orthorhombic Ac2 In4 Mg1 Pt1(110) surface (No. 62) by an ML model of the study of adsorption in HSE06 (starting from r2SCAN's structures) => HSE06 ΔE_ads(H) -0.42 eV
tetragonal Ag1 Al1 Mg2 Se4 (No. 121), Co_Al by ML-r2SCAN+rVV10 with HSE06 band edges (remark: further charges may be stable) => (-1/0) charge transition level above the VBM 1.20 eV
tetragonal Nb5Te4(110)/tetragonal GeO2(110) by ML-r2SCAN+rVV10 with HSE06 band edges (remark: this method failed a lab check) => Schottky barrier height for electrons 0.13 eV
MgAl2GeN4 (Pc) by ML-HSE06 hybrid DFT => predicted band gap 4.82 eV
Na8Fe2NiGe2O12 (P21/c) by ML-r2SCAN+U and HSE06 => static k value 8.5
orthorhombic Ba1 Ca1 N2 Zn1(010) surface (No. 36), from the bulk band edges by ML-HSE06 hybrid DFT => valence band maximum below the vacuum level 2.30 eV
orthorhombic Ca2 La1 O3 (No. 65) by ML-r2SCAN+U => rigidity modulus 72 GPa
amorphous Te-Sb-Se (28 at.% Sb and 15 at.% Se, balance Te) by ML-r2SCAN meta-GGA (remark: a learned potential made the glass) => static relative permittivity 41.7
cubic As2 I6 Nb1 Rb1(110) surface (No. 216) by ML-r2SCAN+rVV10 => γ_surf 0.16 J m-2
rhombohedral Pt3 Se2(10-10) surface (No. 155) by ML-r2SCAN meta-GGA => DFT-r2SCAN adsorption energy of atomic sulfur -0.24 eV
Ag3Sb contact on Si(001), with Al segregated at the interface by ML-r2SCAN meta-GGA => specific interfacial energy 0.66 J m-2
cubic Cr1 Fe6 Li2 Ru5 (No. 221) by ML-r2SCAN meta-GGA => plasma frequency ωp 3.67 eV
monoclinic As1 La5 Sn2(013) surface (No. 10) by ML-r2SCAN meta-GGA => γ_surf 0.81 J m-2
TiIr3 on AlAs(001) by ML-r2SCAN meta-GGA => specific interfacial energy 0.81 J m-2
monoclinic Ca8 In1 Ir2(10-1) surface (No. 5) by an ML model of the study of adsorption in HSE06 (starting from r2SCAN+rVV10's structures) => energy of adsorption of H2O from the Heyd–Scuseria–Ernzerhof (HSE06) functional -0.73 eV
tetragonal F1 Lu1 S1(001) surface (No. 129) by ML-r2SCAN meta-GGA => valence band maximum below the vacuum level 6.97 eV